# Neural-network predictions for known or invented materials (not calculations)

According to ML-r²SCAN+rVV10 with HSE06 band edges, 1L WS2 contacted by HfTe2 (remark: this method failed a lab check) has an electron barrier of 1.06 eV.